Machine-learning estimates, not calculations

Crystal, System, Theory, Result
zinc-blende ZnSe, Si(Se)–v(Se) center, ML-estimated hybrid DFT (HSE06), "association energy (neutral pair from neutral constituents, > 0 is attractive) 1.85 eV"
cubic Sc₂O₃, K(Sc)–Mg(Sc) center, ML-estimated hybrid DFT (HSE06), "association energy (K(Sc) (q = -1) + Mg(Sc) (q = -1) -> (K(Sc)–Mg(Sc)) (q = -2), > 0 is attractive) 0.44 eV"